Estimated by a model fitted to DFT

Compound & Functional & Remark & Interfacial work of separation [J/m^2] \\
\hline
Fd-3m LuIr2(111) deposited on P-3m1 MgO2H2(0001) & estimated r2SCAN+rVV10 & this method failed a lab check: work of separation & 1.63 \\